Surrogate-model predictions (not simulated directly).

K$_3$Sr$_5$H$_{24}$Ir$_3$Pd [#88]
functional: ML-r²SCAN
clamped-ion dielectric permittivity ε(∞): 3.70